Rough figures, taken from calculations and perturbed at random.

Evaluating the change in electron barrier height (ΔΦ$_B$,n) for B for Si in plane 1 (site 3, with 4 Ti and 2 Si as neighbours) at a contact of amorphous Ti0.50Si0.50 on Si, sample 14 with approximate HSE06 with spin–orbit coupling gives about 0.12 eV.
Our approximate r²SCAN estimate of the ΔG$_{seg}$ at grain boundaries for K solute in Pt at 800 K is -1.3 eV.
With approximate r²SCAN with HSE06 band edges, the electron barrier height for AlN (0001) covered by Ca$_2$N (remark: this method failed its lab check) is about 2.5 eV.
With exchange and correlation described by approximate HSE, the (0/+1) level's depth below the conduction band minimum for Sc on Hf's site next to Y on Hf's site in HfO2 (Pca21) (remark: the host may rearrange around Sc_Hf–Y_Hf(+1); a lower state of Sc_Hf–Y_Hf(+1) may be missing; the host may rearrange around Sc_Hf–Y_Hf(0)) is about 5.36 eV.
